In place of calculations or measurements, all entries below give a machine-learned model's estimate of what the named method would yield. Some random noise has been added.

For Se on Si's site next to Ta on Si's site in diamond cubic Si (Fd-3m), we find the surrogate HSE06 binding energy of the complex (neutral pair from neutral constituents, positive means attraction) to be about 1.50 eV.
Based on surrogate HSE06, the total vacancy-dopant binding energy for a vacant site bordered by two Sb and one Al in substitutional positions in germanium (remark: all defects neutral) is estimated at about 3.51 eV.
For a system consisting of interstitial Hf adjacent to substitutional Sr on the Ge site (Hfᵢ–Sr_{Ge}) in zinc-blende Si₀.₅Ge₀.₅ (F4̄3m, #216, chemically ordered alloy), the surrogate HSE06 complex binding energy (neutral pair from neutral constituents, energy released on pairing) is 2.8 eV.
What does surrogate HSE06 give for the binding energy (positive if they attract) (between neutral defects) of the platinum–oxygen complex (Ptᵢ–O_Si) in zincblende Si₀.₅Ge₀.₅ (ordered mixed crystal)? about 2.1 eV.
The surrogate HSE06 prediction for the pair binding energy (neutral defects, > 0 is attractive) of F_i-H_i in zinc-blende Si0.5Ge0.5 (ordered alloy) is 1.70 eV.
If surrogate HSE06 is used for Li on a lattice site adjacent to a Ta interstitial defect in silicon (Si), the resulting binding energy (positive if they attract) (between neutral defects) is about 2.8 eV.
